| formula | functional | remark | band offset VBM(first layer) − VBM(second layer) [eV] |
|---|---|---|---|
| Ga<sub>0.625</sub>In<sub>0.375</sub>Sb/Ga<sub>0.9375</sub>Al<sub>0.0625</sub>Sb heterojunction on a (001) GaSb substrate | ML-HSE06 + spin-orbit coupling | this method failed a lab check | 0.16 |
| Ge<sub>0.25</sub>Si<sub>0.75</sub>/Si<sub>0.875</sub>Ge<sub>0.09375</sub>Sn<sub>0.03125</sub> heterojunction on a (110) GaAs substrate | ML-HSE06 + spin-orbit coupling | this method failed a lab check | 0.04 |
| In0.8125Al0.1875As/In0.6875Ga0.3125As0.75Sb0.25 on GaSb(001) | ML-HSE06 + spin-orbit coupling | this method failed a lab check | -0.28 |
| GaSb<sub>0.5625</sub>P<sub>0.4375</sub>/In<sub>0.875</sub>Al<sub>0.125</sub>As<sub>0.3125</sub>P<sub>0.6875</sub> heterojunction on a (001) InP substrate | ML-HSE06 + spin-orbit coupling | this method failed a lab check | 0.66 |
| Ge<sub>0.125</sub>Si<sub>0.875</sub>/Si heterojunction on a (110) Ge substrate | ML-HSE06 + spin-orbit coupling | this method failed a lab check | 0.07 |
| In0.5Ga0.5As/In0.625Al0.125Ga0.25As on Zn0.625Cd0.375Se(001) | ML-HSE06 + spin-orbit coupling | this method failed a lab check | 0.02 |
| In<sub>0.0625</sub>Al<sub>0.625</sub>Ga<sub>0.3125</sub>N/Ga<sub>0.6875</sub>Al<sub>0.3125</sub>N heterojunction on a (10−10) GaN substrate | ML-HSE06 + spin-orbit coupling | this method failed a lab check | -0.15 |
| Mg<sub>0.6875</sub>Cd<sub>0.3125</sub>S/Al<sub>0.9375</sub>Ga<sub>0.0625</sub>As<sub>0.5625</sub>P<sub>0.4375</sub> heterojunction on a (110) GaAs substrate | ML-HSE06 + spin-orbit coupling | this method failed a lab check | -1.67 |
| Ga<sub>0.875</sub>Al<sub>0.125</sub>P/Ga<sub>0.5</sub>Al<sub>0.5</sub>P heterojunction on a (001) GaAs substrate | ML-HSE06 + spin-orbit coupling | this method failed a lab check | 0.24 |
| In<sub>0.1875</sub>Al<sub>0.6875</sub>Ga<sub>0.125</sub>As<sub>0.75</sub>Sb<sub>0.25</sub>/In<sub>0.375</sub>Ga<sub>0.625</sub>As<sub>0.625</sub>P<sub>0.375</sub> heterojunction on a (001) In<sub>0.25</sub>Ga<sub>0.75</sub>As substrate | ML-HSE06 + spin-orbit coupling | this method failed a lab check | 0.16 |
| Sn<sub>0.03125</sub>Si<sub>0.96875</sub>/Ge<sub>0.96875</sub>Si<sub>0.03125</sub> heterojunction on a (001) Si<sub>0.8125</sub>Ge<sub>0.1875</sub> substrate | ML-HSE06 + spin-orbit coupling | this method failed a lab check | -0.87 |
| GaAs0.5625Sb0.4375/In0.1875Al0.5625Ga0.25As on In0.25Al0.75As(001) | ML-HSE06 + spin-orbit coupling | this method failed a lab check | 0.77 |
| Ga<sub>0.6875</sub>In<sub>0.3125</sub>As/In<sub>0.5</sub>Al<sub>0.4375</sub>Ga<sub>0.0625</sub>As heterojunction on a (001) InAs substrate | ML-HSE06 + spin-orbit coupling | this method failed a lab check | 0.32 |
| GaSb<sub>0.5</sub>As<sub>0.5</sub>/MgS heterojunction on a (001) In<sub>0.625</sub>Al<sub>0.375</sub>As substrate | ML-HSE06 + spin-orbit coupling | this method failed a lab check | 2.47 |
| In0.5Al0.3125Ga0.1875P/Al0.5Ga0.5As0.6875P0.3125 on GaAs(001) | ML-HSE06 + spin-orbit coupling | this method failed a lab check | -0.28 |
| Ga<sub>0.9375</sub>In<sub>0.0625</sub>As/Ge<sub>0.71875</sub>B<sub>0.28125</sub> heterojunction on a (110) Si substrate | ML-HSE06 + spin-orbit coupling | this method failed a lab check | -0.38 |